These calculated values have been blurred a little, so none is exact.

The approximate HSE prediction for the metastable transition level above valence band (-2/-3) of C on O's site next to In on Hf's site in monoclinic HfO2 (P21/c) is about 3.9 eV.
Property: metastable transition level above valence band (+3/+2); system: a defect pair of Hf-site Ta and O-site C in HfO₂ (Pca2₁, orthorhombic); approximate r²SCAN value: 2.24 eV.
Note that the approximate PBE0 metastable transition level above valence band (-2/-3) for Ba on Hf's site next to Ca on Hf's site in monoclinic HfO2 (P21/c) (remark: the host may rearrange around Ba_Hf–Ca_Hf(-2)) is about 3.35 eV.
The metastable transition level above valence band (0/-1) obtained with approximate HSE for a defect pair of a Ga vacancy and In-site Hf in ZnGaInO₄ (P2/m, monoclinic, ordered alloy) (remark: Hf_In–v_Ga can rearrange into a lower defect) is about 1.01 eV.
Based on approximate r²SCAN, the metastable transition level above valence band (+5/+4) for a defect pair of O-site N and O-site F in monoclinic ZrO₂ (P2₁/c, monoclinic) (remark: F_O–N_O(+5) may not be converged) is estimated at 0.6 eV.
If approximate r²SCAN is used for a defect pair of Hf-site Ti and Hf-site Mg in ZrHfO₄ (Pc, monoclinic, ordered alloy), the resulting metastable transition level above valence band (0/-1) is about 0.66 eV.
For the metastable transition level above valence band (-2/-3) for a defect pair of O-site N and O-site C in low quartz (SiO₂) (remark: C_O–N_O(-3) may not be converged), the approximate HSE value is about 6.67 eV.
With the approximate HSE functional, the metastable transition level above valence band (+3/+2) for a defect pair of Hf-site Y and O-site N in HfO₂ (Pca2₁, orthorhombic) works out to about 1.0 eV.
